Surrogate-model predictions

Formula, System, Theory, Association energy (positive if bound) for Ta_Hf^{0} + W_Hf^{-} → (Ta_Hf–W_Hf)^{-} [eV]
m-HfO2, W–Ta complex (W_Hf–Ta_Hf), ML-predicted HSE06, 0.17